These calculated values have been blurred a little, so none is exact.

As for the rhombohedral Ge<sub>4</sub>As<sub>2</sub>Te<sub>7</sub>(0001)/rhombohedral NiCl<sub>2</sub>(0001) interface, the conduction band discontinuity ΔE<sub>c</sub> (positive if higher in Ge<sub>4</sub>As<sub>2</sub>Te<sub>7</sub>) with approximate r2SCAN+rVV10 with HSE06 band edges comes out at about -1.0 eV.
Approximate HSE06 puts the metastable (+2/+3) charge transition level above the VBM for H in an interstitial position next to the O vacancy (H<sub>i</sub>–V<sub>O</sub>) in rhombohedral perovskite LaAlO<sub>3</sub> at about 3.55 eV.
Applied to the junction between Hg<sub>0.3125</sub>Cd<sub>0.6875</sub>Se<sub>0.375</sub>Te<sub>0.625</sub> and Mg<sub>0.6875</sub>Cd<sub>0.3125</sub>Te, (110) orientation, at the in-plane lattice constant of CdTe, approximate HSE06 + spin-orbit coupling gives the conduction band discontinuity ΔE<sub>c</sub> (positive if higher in Cd<sub>0.3125</sub>Mg<sub>0.6875</sub>Te) as 1.6 eV.
The short answer is that the approximate r²SCAN ideal work of separation with unrelaxed surfaces for Hf<sub>3</sub>Ta on top of Al<sub>2</sub>O<sub>3</sub> (remark: a learned potential made the glass) is 3.95 J/m2.
[approximate r²SCAN] The energy of the lowest-lying structure found with net charge 0 and pair distance 3.3 Å, referenced to the closest pair for Be on Ga's site next to F on O's site in beta-Ga2O3 (C2/m) is 0.79 eV.
For diffusion of the Sn<sub>Nb</sub>-V<sub>Nb</sub> complex in bcc Nb, the E<sub>f</sub>^vac expected from approximate r²SCAN is about 2.5 eV.
Note on Ca on Al's site next to a vacancy of Al in wurtzite AlN (P63mc) (remark: Ca_Al–v_Al can rearrange into a lower defect; v_Al can rearrange into a lower defect): association energy ((Ca<sub>Al</sub>–V<sub>Al</sub>)′′′ formed from Ca<sub>Al</sub>′ + V<sub>Al</sub>′′, energy released on pairing) with approximate r²SCAN is -0.23 eV.
The short answer is that the approximate r²SCAN segregation energy E<sub>seg</sub> from the GaN interior for Sn substituting for Ga or In at the In<sub>0.25</sub>Ga<sub>0.75</sub>N/GaN(0001) interface (0.95×10¹⁴ atoms/cm²) is about -0.29 eV.
Approximate HSE06 | H in an interstitial position next to a Na substitutional on Cd (H<sub>i</sub>–Na<sub>Cd</sub>) in zinc blende CdTe (#216) | association energy (Fermi level in the middle of the gap, energy released on pairing) | about 0.81 eV
Here the transfer energy from bulk Si to bulk Si<sub>0.5</sub>Ge<sub>0.5</sub> for H as an interstitial at the interface of Si0.5Ge0.5 on Si(111) (1.95×10¹⁴ per cm²) (remark: the alloy is an ordered stand-in) is given by approximate r²SCAN as about 0.00 eV.
Going by approximate r²SCAN, the 3D migration energy E<sub>m</sub> (upper bound) for diffusion of interstitial Mn in α-quartz GeO<sub>2</sub> (doubly positive, unpaired electrons: 5) should be about 1.32 eV.
For Sc substituting for Ga or In at the In<sub>0.25</sub>Ga<sub>0.75</sub>N/GaN(0001) interface (2.85×10¹⁴ atoms/cm²) (remark: a nearly equal site gives another shift), the approximate r²SCAN shift in band alignment of In<sub>0.25</sub>Ga<sub>0.75</sub>N with respect to GaN is 0.14 eV.
Estimated association energy (neutral pair from neutral constituents, energy released on pairing) for B on C's site next to interstitial H in C (Fd-3m) (approximate HSE06): about 4.3 eV.
Question: For an In substitutional on Sn next to a F substitutional on O (In<sub>Sn</sub>–F<sub>O</sub>) in tetragonal SnO, what is the association energy (Fermi level in the middle of the gap, energy released on pairing) in approximate HSE06? Answer: about 0.28 eV.
The predicted segregation energy at the most favorable site for a solid solution of rhodium in titanium at a temperature of 800 K, using approximate r²SCAN, is -1.07 eV.
In the approximate r2SCAN with HSE06 band edges description of Pt<sub>7</sub>Cu deposited on GaAs(001) (remark: this method failed its lab check), the Φ<sub>Bp</sub> is about 0.83 eV.
